Estimated by a model fitted to DFT

The O-Mn pair (Oᵢ–Mnᵢ) in Si-I was studied in ML-estimated HSE06, where its binding energy (positive if they attract) (Mn_i(+1) + O_i(0) → Mn_i–O_i(+1)) equals 0.83 eV.

Within estimated HSE06, the C-C pair (Cᵢ–C_N) in beta-Si₃N₄ is found to have a binding energy (positive if they attract) (C_N(+1) + C_i(+1) → C_N–C_i(+2)) of 2.05 eV.